# Neural-network predictions for known or invented materials

ML-r2SCAN+rVV10 run on AsGe2Zr2 (#166) finished: hydrostatic bulk modulus = 103 GPa
ML-DFT (r2SCAN) run on Nb2Si6V (#21) finished: hydrostatic bulk modulus = 186 GPa